- HfTiBi (space group Pnma): ML-r2SCAN, quasi-harmonic to first order mean linear thermal expansion coefficient at 300 K from r2SCAN 9.9 ppm/°C
- GaPtSbO6 (space group P312): ML-r2SCAN, quasi-harmonic to first order mean linear thermal expansion coefficient at 300 K from r2SCAN 5.3 ppm/°C
- CoS (space group F-43m): ML-r2SCAN, quasi-harmonic to first order mean linear thermal expansion coefficient at 300 K from r2SCAN 5.2 ppm/°C
- Y2AlSnC (space group P4/mmm): ML-r2SCAN, quasi-harmonic to first order mean linear thermal expansion coefficient at 300 K from r2SCAN 10.4 ppm/°C
- CaCe3Y21Ge7N11 (space group Pmm2): ML-r2SCAN average linear thermal expansion coefficient at 300 K 9.0 ppm/°C
- URhNi (space group Imma): ML-r2SCAN, quasi-harmonic to first order mean linear thermal expansion coefficient at 300 K from r2SCAN 11.4 ppm/°C
- BaLaRh2N2 (space group P-4m2): ML-r2SCAN, quasi-harmonic to first order mean linear thermal expansion coefficient at 300 K from r2SCAN 8.3 ppm/°C
- Sc4Ir2Zn (space group R-3m): ML-r2SCAN, quasi-harmonic to first order mean linear thermal expansion coefficient at 300 K from r2SCAN 10.5 ppm/°C
- TiB4 (space group P4/mbm): ML-r2SCAN, quasi-harmonic to first order mean linear thermal expansion coefficient at 300 K from r2SCAN 5.8 ppm/°C
- Th2Zr2ZnSi2N (space group R-3m): ML-r2SCAN, quasi-harmonic to first order mean linear thermal expansion coefficient at 300 K from r2SCAN 8.1 ppm/°C
- Ca2Al2ZnGe3As4N4 (space group P-1): ML-r2SCAN+rVV10, quasi-harmonic to first order mean linear thermal expansion coefficient at 300 K from r2SCAN 6.8 ppm/°C
- Sr9Ge3N2 (space group P-3m1): ML-r2SCAN, quasi-harmonic to first order mean linear thermal expansion coefficient at 300 K from r2SCAN 15.3 ppm/°C
- Ba4Ge3Si (space group P21/m): ML-r2SCAN average linear thermal expansion coefficient at 300 K 15.9 ppm/°C
- Nb5CoSn3 (space group P6_3/mcm): ML-r2SCAN, quasi-harmonic to first order mean linear thermal expansion coefficient at 300 K from r2SCAN 8.2 ppm/°C
- Ti4CrSi3 (space group I4/mcm): ML-r2SCAN average linear thermal expansion coefficient at 300 K 8.4 ppm/°C
- Ru2Si2O7 (space group C2/m): ML-r2SCAN, quasi-harmonic to first order mean linear thermal expansion coefficient at 300 K from r2SCAN 2.6 ppm/°C
- Y3S4 (space group I-43d): ML-r2SCAN, quasi-harmonic to first order mean linear thermal expansion coefficient at 300 K from r2SCAN 19.5 ppm/°C
- HfSc12N11 (space group P-3): ML-r2SCAN, quasi-harmonic to first order mean linear thermal expansion coefficient at 300 K from r2SCAN 7.0 ppm/°C
- Cd2B9N9 (space group P2/m): ML-r2SCAN, quasi-harmonic to first order mean linear thermal expansion coefficient at 300 K from r2SCAN 6.3 ppm/°C
- Ba6O5F (space group Cmcm): ML-r2SCAN, quasi-harmonic to first order mean linear thermal expansion coefficient at 300 K from r2SCAN 16.6 ppm/°C
- SrYIn2Co4Ir4 (space group F-43m): ML-r2SCAN, quasi-harmonic to first order mean linear thermal expansion coefficient at 300 K from r2SCAN 11.5 ppm/°C
- Ru2Si3 (space group P6_3/mmc): ML-r2SCAN average linear thermal expansion coefficient at 300 K 7.8 ppm/°C
- La3MoO6 (space group C2/m): ML-r2SCAN average linear thermal expansion coefficient at 300 K 6.8 ppm/°C
- Al2AsP (space group Pmc2_1): ML-r2SCAN+rVV10 average linear thermal expansion coefficient at 300 K 3.9 ppm/°C